compound; space group; method; single-crystal elastic constant C12 [GPa]
tetragonal ErAu4; P4_2/m; ML-r²SCAN; 116
monoclinic MgV3O5; P2_1/m; ML-r2SCAN+U; 126
tetragonal Ta2Pd9Mo; P4/mmm; ML-r²SCAN; 172
tetragonal BaAgSeS4; I-4; ML-r2SCAN+rVV10; 25